TlMnInCl<sub>2</sub> in P2<sub>1</sub>/m / ML-HSE06 / estimated E<sub>g</sub> (direct): 2.39 eV
In<sub>4</sub>Rh<sub>2</sub>O<sub>9</sub> in C2/m / ML-HSE06 / estimated E<sub>g</sub> (direct): 2.26 eV
CsTl<sub>2</sub>Nb<sub>3</sub>O<sub>9</sub> in P4mm / ML-r2SCAN / estimated E<sub>g</sub> (direct): 2.57 eV
CaLaNaS<sub>3</sub> in C2/m / ML-r2SCAN / estimated E<sub>g</sub> (direct): 2.56 eV
Zn3Al3SbSi2O14 in P321 / ML-HSE06 / estimated E<sub>g</sub> (direct): 5.18 eV
Li<sub>2</sub>YF<sub>6</sub> in P-1 / ML-r2SCAN / estimated E<sub>g</sub> (direct): 1.43 eV
Ra<sub>7</sub>Ca<sub>2</sub>Ge<sub>3</sub>V<sub>2</sub>O<sub>20</sub> in R-3m / ML-r²SCAN+U / estimated E<sub>g</sub> (direct): 2.63 eV
K<sub>2</sub>Nd<sub>2</sub>IrO<sub>7</sub> in C2/m / ML-HSE06 (remark: 4f levels left out) / estimated E<sub>g</sub> (direct): 2.11 eV
Cu<sub>2</sub>SrNpS<sub>4</sub> in P2/m / ML-r²SCAN+rVV10 / estimated E<sub>g</sub> (direct): 0.70 eV
RbNaGaF<sub>5</sub> in C2/c / ML-HSE06 / estimated E<sub>g</sub> (direct): 8.18 eV
Ag21As7Au2Se28S3 in I-42m / ML-HSE06 / estimated E<sub>g</sub> (direct): 0.77 eV
In<sub>2</sub>As<sub>3</sub>At<sub>3</sub>S<sub>10</sub> in I4<sub>1</sub>22 / ML-r2SCAN / estimated E<sub>g</sub> (direct): 1.62 eV
K2Tl2CuPt4SeO12 in C2/m / ML-r²SCAN+U / estimated E<sub>g</sub> (direct): 1.23 eV
NaYO<sub>3</sub> in Pnna / ML-r2SCAN / estimated E<sub>g</sub> (direct): 4.05 eV
ordered In<sub>0.8</sub>Ga<sub>1.2</sub>CoS<sub>4</sub> in Pm / ML-r2SCAN / estimated E<sub>g</sub> (direct): 0.77 eV
CeThN<sub>2</sub>S in P-1 / ML-HSE06 / estimated E<sub>g</sub> (direct): 2.23 eV